All values below are estimates from a machine-learned model of what the named method would give, not calculations or measurements. Some random noise has been added.

In the case of the Na(110)/BaO(001) (rock salt structure) interface after the addition of F at 0.40 monolayer coverage (remark: this method failed a lab check: a work of adhesion's change between two substrates), the relaxed adhesion energy (work per area to split the interface, minimized over which surface keeps the impurity) from ML-predicted r2SCAN+rVV10 is 0.4 J/m².
As for the Ir(001)/IrO2(101) (rutile structure) interface with 10.9 C atoms per square nanometre (remark: this method has passed no lab check, and failed one on pairs that react), the work of separation with ML-predicted r2SCAN+rVV10 comes out at 3.4 J/m2.
In ML-predicted r2SCAN, the work of separation (relaxed separated slabs minus the joined interface, per unit area, with the impurity on its preferred side) associated with the Au(001)/scheelite-type CaMoO4(001) boundary decorated with 9.2e14 atoms/cm² of S (remark: not checked against measurements) is 0.08 J/m2.
Method: ML-predicted r2SCAN+rVV10; property: relaxed work of adhesion; structure: Li(110) on wurtzite-type ZnO(10-10) with an amount of B equivalent to 0.58 ML trapped beneath the film (remark: this method failed a lab check: a work of adhesion's change between two substrates); value: about 1.73 J/m².
We report the ML-predicted r2SCAN film-substrate work of separation (including relaxation, with the impurity remaining on the surface where it is more stable) for the interface between CoAl(110) and rhombohedral MoB2-type MoB2(01-12) containing 9.3 O atoms per square nanometre (remark: not checked against measurements) as about 1.0 J/m².
In the case of Ru(0001) deposited over an amount of O equivalent to 0.58 ML on baryte-type BaSO4(100) (remark: this method failed a lab check: a work of adhesion's change between two substrates), the separation energy per unit area (after relaxation, impurity kept on the side that minimizes the energy) from ML-predicted r2SCAN+rVV10 is 0.5 J/m2.
For reference, the ML-predicted r2SCAN+rVV10 relaxed interfacial work of separation for an overlayer of Pd(111) on C-ended tungsten carbide-type WC(0001) with B at an areal density of 8.0 nm^-2 at the buried interface (remark: this method has passed no lab check, and failed one on pairs that react) is 2.30 J/m².
According to ML-predicted r2SCAN+rVV10, the work of adhesion (energy per area to part the interface into relaxed surfaces, leaving the impurity where the energy is lower) for W(110) on baddeleyite-type HfO2(001) with Cl impurities at 8.8e14 cm⁻² between them (remark: this method failed a lab check: a work of adhesion's change between two substrates) equals about 0.2 J/m².
The entry for the Sb(0001)/fluorite-type SrF2(111) interface after the addition of 1.75 ML of C (remark: not checked against measurements) records the ML-predicted r2SCAN relaxed interfacial work of separation as 0.10 J/m2.
The table lists the ML-predicted r2SCAN work of separation after relaxation for Os(0001) in contact with B-ended NbB2(0001) (aluminium diboride structure) across an interface containing 3/4 ML of H (remark: not checked against measurements) as about 1.08 J/m².
In the case of an interface holding Cr at a dose of 1.2e15 cm^-2 between Ir(111) and wurtzite-type ZnO(10-10) (remark: this method failed a lab check: a work of adhesion's change between two substrates), the relaxed adhesion energy (work per area to split the interface, minimized over which surface keeps the impurity) from ML-predicted r2SCAN+rVV10 is 3.0 J/m².
In ML-predicted r2SCAN+rVV10, the work of adhesion (energy per area to part the interface into relaxed surfaces, leaving the impurity where the energy is lower) associated with Ba(110) bonded to calcium hexaboride-type LaB6(111) with S at a dose of 2.7e14 cm^-2 in between (remark: this method has passed no lab check, and failed one on pairs that react) is 1.2 J/m².
For Al(001) in contact with TiO2(110) (rutile structure) across an interface containing 1.4e15 atoms/cm² of O (remark: this method failed a lab check: a work of adhesion's change between two substrates), the interfacial work of separation (both surfaces relaxed, impurity retained by the one that binds it more strongly) at the ML-predicted r2SCAN+rVV10 level of theory is 2.7 J/m².
Property: relaxed separation energy per unit area; system: the Ce(001)/Ta2C(01-12) (anti-CdI2 structure) boundary decorated with S at an areal density of 5.3 nm^-2 (remark: this method has passed no lab check, and failed one on pairs that react); ML-predicted r2SCAN+rVV10 value: about 2.8 J/m2.
This section concerns In(101) deposited over Cr at an areal density of 12.1 nm^-2 on MnP-type NiSi(011) (remark: not checked against measurements), whose relaxed separation work (lower of the values for leaving the impurity on the film or on the substrate) in ML-predicted r2SCAN is 2.6 J/m2.
In ML-predicted r2SCAN+rVV10, the relaxed work of separation associated with an interface holding Mn at 12.9 atoms per nm² between Pb(001) and Pd2Si(10-11) (Fe2P structure) (remark: this method has passed no lab check, and failed one on pairs that react) is 2.4 J/m².
